ML estimates for real and hypothetical materials (not first-principles results).

| compound | method | remark | n-type Schottky barrier [eV] |
|---|---|---|---|
| Si(110) contacted by Ta<sub>2</sub>C, with segregated O | ML-r²SCAN with HSE06 band edges | this method failed a lab check | 0.4 |